Approximate values from a learned model for possibly hypothetical materials.

YGe2 in I41/amd, tetragonal / ML-r²SCAN / Q_LSP (−ε′/ε″) at 633 nm 0.29
Ba7Sr10Mg4Al in Fm-3m, cubic / ML-r²SCAN / Q_LSP (−ε′/ε″) at 633 nm 0.92
Ca6MgIn3 in P21/m, monoclinic / ML-r²SCAN / Q_LSP (−ε′/ε″) at 633 nm 0.51
Zn2Co3Pt3 in P21, monoclinic / ML-r²SCAN / Q_LSP (−ε′/ε″) at 633 nm 0.33
Nb8Fe6Ni2Bi13 in F-43m, cubic / ML-r²SCAN / Q_LSP (−ε′/ε″) at 633 nm 0.00
SrScOs in P4/nmm / ML-r²SCAN / Q_LSP (−ε′/ε″) at 633 nm 0.05
Y2IrBi3Al4 in P-4m2 / ML-r²SCAN / Q_LSP (−ε′/ε″) at 633 nm 0.03
La5Ge5Si2 in P6/mmm, hexagonal / ML-r²SCAN / Q_LSP (−ε′/ε″) at 633 nm 0.10
Y3Ho24Mg9Fe3Rh in P-3m1, trigonal / ML-r²SCAN / Q_LSP (−ε′/ε″) at 633 nm 0.23
SrMg5In7 in Imm2 / ML-r²SCAN / Q_LSP (−ε′/ε″) at 633 nm 0.88
Zr7ScTa21V3Ru16 in Fmm2, orthorhombic / ML-r²SCAN / Q_LSP (−ε′/ε″) at 633 nm 0.00
La2YCu4Pt4Rh2 in I4/mmm, tetragonal / ML-r²SCAN / Q_LSP (−ε′/ε″) at 633 nm 0.10